# A fitted model's guesses for possibly hypothetical materials (not simulated directly)

With ML-r²SCAN+U, we obtain for NaGaMn2O6 (P-1, no. 2) a formation energy of -1.97 eV per atom. With ML-r2SCAN, we obtain for Ba3Au2Al2O5 (I213) a hole mass of 2.06 m_e. Calculations on C6H6ZnCl2N2O (Pc) with ML-r²SCAN+rVV10 yield a hole mass of 5.6 m_e. With ML-r2SCAN, we obtain for Ca3TlIn3O5 (Immm, no. 71) a bulk modulus of 72 GPa.